Estimated by a model fitted to DFT

Ho2O2Se(0001) covered by Nb3Sn(111) | ML-estimated r2SCAN+rVV10 (remark: this method failed a lab check: work of separation) | work per unit area to separate the interface into two free surfaces 2.06 J m-2
MgSc2S4(110) covered by Pd3B(001) | ML-estimated r2SCAN+rVV10 (remark: this method failed a lab check: work of separation) | work per unit area to separate the interface into two free surfaces 1.2 J m-2
interface between Co(0001) and MnP-type IrSi(011) | ML-estimated r2SCAN+rVV10 (remark: this method has passed no lab check, and failed one on pairs that react) | reversible work per unit area to separate the interface into two free surfaces 3.52 J m-2
AuSn(10-10) covered by Zr2Se(010) | ML-estimated r2SCAN+rVV10 | work per unit area to separate the interface into two free surfaces 2.13 J m-2
interface between W(110) and monoclinic tungsten trioxide-type WO3(001) | ML-estimated r2SCAN+rVV10 (remark: this method failed a lab check: a work of adhesion's change between two substrates) | reversible work per unit area to separate the interface into two free surfaces 1.65 J m-2
Ba2ZrO4(001) covered by CuAlTe2(001) | ML-estimated r2SCAN+rVV10 | work per unit area to separate the interface into two free surfaces 0.46 J m-2
ZrGe2(010) covered by Yb(100) | ML-estimated r2SCAN+rVV10 | work per unit area to separate the interface into two free surfaces 2.71 J m-2
ZnSiN2(100) covered by ZrSiSe(001) | ML-estimated r2SCAN+rVV10 (remark: this method failed a lab check: work of separation) | work per unit area to separate the interface into two free surfaces 0.54 J m-2
Cr5B3(101) covered by Y3Ge5(011) | ML-estimated r2SCAN+rVV10 | work per unit area to separate the interface into two free surfaces 3.53 J m-2
Pm-3m LaPb3(110) on P21/m Nb2Se3(10-1) | ML-estimated r2SCAN+rVV10 | work per unit area to separate the interface into two free surfaces 1.02 J m-2
TiO2(101) [P4_2/mnm] covered by BaMg2Sb2(0001) | ML-estimated r2SCAN+rVV10 | work per unit area to separate the interface into two free surfaces 0.92 J m-2
Ag(111) covered by LaRu2(110) | ML-estimated r2SCAN+rVV10 | work per unit area to separate the interface into two free surfaces 2.37 J m-2